crystal  method  remark  separation work [J/m2]
Co (0001)–TeO2 (100) interface  ML-r2SCAN+rVV10  this method failed a lab check  1.1
Tl (0001)–B-ended Mo2B (001) interface  ML-r2SCAN+rVV10  this method failed a lab check  1.5
Os (0001)–rock salt-type TaN (110) interface  ML-r2SCAN+rVV10  this method failed a lab check  4.8
Fe(110) on S-ended Ti2SC(0001) (211 MAX structure)  ML-r2SCAN+rVV10  this method failed a lab check  2.9
Ca(111) on LaScO3(100) (orthorhombic perovskite structure)  ML-r2SCAN+rVV10  this method failed a lab check  1.2
Sr(111) on CaSnO3(001) (orthorhombic perovskite structure)  ML-r2SCAN+rVV10  this method failed a lab check  2.5
W (110)–CaSnO3 (001) interface  ML-r2SCAN+rVV10  this method failed a lab check  3.3
Cu(111) on BaSO4(100) (baryte structure)  ML-r2SCAN+rVV10  this method failed a lab check  0.5